Estimates, from a fitted model

# ML-estimated longitudinal acoustic velocity [km/sec]
Ag₀.₈Cu₀.₂NdTe₂ = 3.32
KFe₁.₆₂Co₀.₃₈As₂ = 3.91
Sc₃Co₅O₁₂ = 7.9
Ca₂.₈Lu₁.₂Bi₃ [I4̄3d] = 3.26
Co₆Ho₇Mg₂₃ = 4.74
Ba₀.₉₂Ni₄Sb₉.₉₃Sn₂.₀₇ = 4.19
Cs₃CrO = 2.32
ZrRh2 = 5.5
Sr₃Al₂Bi₂Br₁₈ = 2.42
Ti₃Si₂C [P6₃/mmc] = 8.7
B₂BeLi₂O₅ = 8.2
In₂Ni₄Te₃S₄ = 3.79
P₀.₁₆₀₆Mn₀.₉₁₀₃Ag₀.₀₂Zn₀.₀₀₉Te = 3.29
Cs3BAs2 = 2.34
GdTlSn = 3.10
SrEu₂ReO₆ = 5.3